* GeP₃Sr₃ in #14, point defect Si_{P}, growth conditions giving the lowest defect formation energy: ML-r2SCAN+rVV10 with HSE06 band edges (remark: further charges may be stable) midgap formation energy 1.7 eV
* BiO₄P in #215, point defect Pᵢ, growth conditions giving the lowest defect formation energy: ML-r2SCAN with HSE06 band edges (remark: further charges may be stable) midgap formation energy 4.5 eV
* SrGe2 in Pnma, Sb on Ge's site, in the growth that favours it most: ML-r2SCAN with HSE06 band edges (remark: further charges may be stable) midgap formation energy 0.6 eV
* KNaIn2S4 in R-3m, interstitial S, in the growth that favours it most: ML-r2SCAN with HSE06 band edges (remark: further charges may be stable) midgap formation energy 1.4 eV
* Al₂AsSb in #122, point defect Si_{Al}: an ML model of the study of a defect (r2SCAN+rVV10, against HSE06's band edges) (remark: further charges may be stable) formation energy of the defect with the Fermi level at mid-gap, under growth conditions that favour it 0.8 eV
* AgAlSe₄Si in #82, point defect Ag_{Al}, growth conditions giving the lowest defect formation energy: ML-r2SCAN with HSE06 band edges (remark: further charges may be stable) midgap formation energy 0.5 eV
* CdHg₂SeTe₂ in #36, point defect Liᵢ: an ML model of the study of a defect (r2SCAN+rVV10, against HSE06's band edges) (remark: further charges may be stable) formation energy of the defect with the Fermi level at mid-gap, under growth conditions that favour it 0.1 eV
* AgIn₅Se₈ in #111, point defect Sc_{In}, growth conditions giving the lowest defect formation energy: ML-r2SCAN+rVV10 with HSE06 band edges (remark: further charges may be stable) midgap formation energy 0.6 eV